Approximate values: calculated results with some random noise added.

For the (-1/-3) transition level above the valence band for a magnesium substitutional on titanium adjacent to an yttrium substitutional on titanium in anatase TiO2, the approximate HSE06 value is 1.44 eV.
Density functional theory with approximate HSE06 puts the E_seg (from bulk Si) for tellurium occupying Ge or Si lattice sites at the interface of Si0.5Ge0.5 on (110)-oriented silicon (1.19×10¹⁴ cm⁻²) (remark: the alloy is an ordered stand-in) at -0.04 eV.
For BiTeCl on PtO2, the CBO (BiTeCl − PtO2) expected from approximate r2SCAN+rVV10 with HSE06 band edges is about -1.05 eV.
Modelling a sulfur substitutional on oxygen adjacent to a zirconium substitutional on gallium in β-Ga2O3 (C2/m) with approximate HSE06, one finds that the metastable (+3/+2) triple donor level above the valence band is about 2.3 eV.
For cubic ZnGa2O4(110) deposited on cubic TiNiSn(110), the interface separation energy at the approximate r2SCAN+rVV10 level of theory is 2.9 J m-2.
Within the approximate r2SCAN+rVV10 with HSE06 band edges approximation, the CBO (Ag2BaSnS4 − Zr3GeO8) for the orthorhombic Ag2BaSnS4(001)/tetragonal Zr3GeO8(001) heterojunction takes the value -1.23 eV.
